ML-HSE06 + spin-orbit coupling predicts that the interface of Zn0.8125Mg0.1875Se with Ge, coherently strained to (001)-oriented GaAs (remark: this method failed a lab check) has a ΔEv (first layer relative to the second layer) of -1.6 eV.

ML-HSE06 + spin-orbit coupling predicts that the interface of In0.5Ga0.5As with Al0.4375Ga0.5625Sb, coherently strained to (001)-oriented GaSb (remark: this method failed a lab check) has a ΔEv (first layer relative to the second layer) of -0.2 eV.